Formula & Space group & Method & Clamped-ion dielectric permittivity ε(∞) \\
\hline
niobium(IV) oxychloride & C2 & ML-r2SCAN & 4.9 \\
TlLa4AlTiTa4O20 & P21 & ML-r2SCAN & 4.7 \\
GeAl4Te7 & P1 & ML-HSEsol & 7.6 \\
Cd2Mg2Te3Se & C2 & ML-r2SCAN and r2SCAN+rVV10 & 5.9 \\